1. cobalt aluminide (110) on a scheelite-type hafnium germanate (001) substrate: ML-r2SCAN+rVV10 (remark: this method failed a lab check) interface separation energy 1.4 J/m^2
2. molybdenum (110) on an orthorhombic perovskite-type calcium titanate (001) substrate: ML-r2SCAN+rVV10 (remark: this method failed a lab check) interface separation energy 2.0 J/m^2
3. lithium (110) on a Si-terminated 312 MAX-type titanium silicon carbide (0001) substrate: ML-r2SCAN+rVV10 (remark: this method failed a lab check) interface separation energy 2.5 J/m^2
4. scandium (0001) on an ilmenite-type magnesium titanate (0001) substrate: ML-r2SCAN+rVV10 (remark: this method failed a lab check) interface separation energy 2.8 J/m^2
5. CuZn (110) on a monazite-type lanthanum phosphate (001) substrate: ML-r2SCAN+rVV10 (remark: this method failed a lab check) interface separation energy 0.6 J/m^2
6. TiN(001) on MoO2(010) (tugarinovite structure): ML-r2SCAN+rVV10 (remark: this method failed a lab check) interface separation energy 1.5 J/m^2
7. aluminum (001) on an orthorhombic perovskite-type sodium tantalate (010) substrate: ML-r2SCAN+rVV10 (remark: this method failed a lab check) interface separation energy 0.7 J/m^2
8. titanium aluminide (101) on a MnP-type nickel germanide (210) substrate: ML-r2SCAN+rVV10 (remark: this method failed a lab check) interface separation energy 2.9 J/m^2
9. Y(0001) on Al2O3(01−12) (corundum structure): ML-r2SCAN+rVV10 (remark: this method failed a lab check) interface separation energy 2.0 J/m^2
10. Cu₃Au (111) on a rutile-type magnesium fluoride (110) substrate: ML-r2SCAN+rVV10 (remark: this method failed a lab check) interface separation energy 0.5 J/m^2
11. tungsten (110) on a N-terminated tantalum nitride (0001) (tungsten carbide type) substrate: ML-r2SCAN+rVV10 (remark: this method failed a lab check) interface separation energy 5.8 J/m^2
12. gold (001) on a rhombohedral perovskite-type lanthanum aluminate (11−20) substrate: ML-r2SCAN+rVV10 (remark: this method failed a lab check) interface separation energy 0.9 J/m^2
13. lead (111) on an orthorhombic perovskite-type lanthanum scandate (001) substrate: ML-r2SCAN+rVV10 (remark: this method failed a lab check) interface separation energy 0.6 J/m^2
14. iridium (001) on a scheelite-type strontium molybdate (001) substrate: ML-r2SCAN+rVV10 (remark: this method failed a lab check) interface separation energy 1.1 J/m^2
15. copper (001) on an orthorhombic perovskite-type sodium tantalate (001) substrate: ML-r2SCAN+rVV10 (remark: this method failed a lab check) interface separation energy 0.9 J/m^2
16. lead (001) on a V-terminated 211 MAX-type vanadium aluminum carbide (0001) substrate: ML-r2SCAN+rVV10 (remark: this method failed a lab check) interface separation energy 2.6 J/m^2